1. film of HfSe3 (101) on BaBi2Ta2O9 (100) [Cmc21]: ML-r2SCAN+rVV10 (remark: this method failed a lab check) work of separation 0.60 J/m²
2. film of FeAs2 (010) on Sc3InN (110): ML-r2SCAN+rVV10 (remark: this method failed a lab check) work of separation 2.36 J/m²
3. film of Cu3TaTe4 (100) on CuBSe2 (101): ML-r2SCAN+rVV10 (remark: this method failed a lab check) work of separation 0.74 J/m²
4. F-43m ScNiSb(100) on P63/mmc WSe2(0001): ML-r2SCAN+rVV10 (remark: this method failed a lab check) work of separation 0.72 J/m²
5. film of LuN (100) on Si (110): ML-r2SCAN+rVV10 (remark: this method failed a lab check) work of separation 1.37 J/m²
6. film of PtIn2 (111) on Ag2GeS3 (010): ML-r2SCAN+rVV10 (remark: this method failed a lab check) work of separation 0.99 J/m²
7. film of FeAs2 (101) on HfO2 (010) [Pbca]: ML-r2SCAN+rVV10 (remark: this method failed a lab check) work of separation 1.40 J/m²
8. film of Ba3SiO5 (110) on K3As (0001): ML-r2SCAN+rVV10 (remark: this method failed a lab check) work of separation 0.70 J/m²
9. P-6m2 LiPd(10-10) on P3221 SiO2(10-10), fit 3: ML-r2SCAN+rVV10 (remark: this method failed a lab check) work of separation 2.82 J/m²
10. film of ZnSiN2 (010) on PdCu3 (110): ML-r2SCAN+rVV10 (remark: this method failed a lab check) work of separation 2.26 J/m²
11. film of CaCrO4 (101) on SiO2 (101) [P41212]: ML-r2SCAN+rVV10 (remark: this method failed a lab check) work of separation 1.59 J/m²
12. film of BAs (110) on Au (111): ML-r2SCAN+rVV10 (remark: this method failed a lab check) work of separation 1.57 J/m²